Predictions of a model fitted to DFT (not calculations).

[ML-r²SCAN+rVV10] Cd4Te3Se [P-43m] (remark: without LO-TO splitting): highest zone-center phonon frequency = 167 cm-1
[ML-HSE06 hybrid DFT] CaY6O4(PO4)4 [P-1] (remark: without LO-TO splitting): highest zone-center phonon frequency = 1125 cm-1
[ML-r²SCAN+U] Gd₂CoSiO₆ [P2₁/c, no. 14] (remark: without LO-TO splitting): highest zone-center phonon frequency = 762 cm-1
[ML-PBEsol+U] PdP2O6 [P-31m] (remark: without LO-TO splitting): highest zone-center phonon frequency = 963 cm-1
[ML-r2SCAN meta-GGA] Zr2N [P-3m1] (remark: without LO-TO splitting): highest zone-center phonon frequency = 479 cm-1
[ML-r²SCANh] LiSmS₂ [I4₁/amd, no. 141] (remark: without LO-TO splitting): highest zone-center phonon frequency = 297 cm-1
[ML-r²SCAN+rVV10] C₁₀H₁₀CaAg₆O₆ [P1̄, no. 2] (remark: without LO-TO splitting): highest zone-center phonon frequency = 3260 cm-1
[ML-r2SCAN meta-GGA] Ba₂CuO₂Cl [Cmc2₁, no. 36] (remark: without LO-TO splitting): highest zone-center phonon frequency = 590 cm-1
[ML-HSE06 hybrid DFT] ZrCoO₃ [Pbam, no. 55] (remark: without LO-TO splitting): highest zone-center phonon frequency = 734 cm-1
[ML-PBE0] Mg₃Mo₂O₉ [P2₁/m, no. 11] (remark: without LO-TO splitting): highest zone-center phonon frequency = 1029 cm-1
[ML-r2SCAN meta-GGA] Y₄V₃PO₁₆ [P1, no. 1] (remark: without LO-TO splitting): highest zone-center phonon frequency = 1009 cm-1
[ML-r²SCAN+U] Ga3TiO6 [Cm] (remark: without LO-TO splitting): highest zone-center phonon frequency = 763 cm-1